MnNiGa2 (space group C2/m), neutral nickel vacancy (V_Ni), Ni-rich growth conditions; ML-r2SCAN; formation energy 1.0 eV
In0.875Ga0.125As/In0.0625Al0.5625Ga0.375As0.375Sb0.625 on InP(001); ML-HSE06 + spin-orbit coupling (remark: this method failed a lab check); electron barrier from the first layer into the second 1.2 eV